# ML estimates (not calculations)

Within ML-r2SCAN+rVV10 with HSE06 band edges, P-62m Pd2Si(11-21) on Pm-3m BaSnO3(100) (remark: this method failed a lab check) is found to have a barrier height ΦBn of -0.2 eV.

Ca2TiO4 in Fd-3m was studied in ML-r2SCAN, quasi-harmonic to first order, where its r²SCAN orientation-averaged coefficient of linear thermal expansion at 300 K equals 8 ×10⁻⁶ K⁻¹.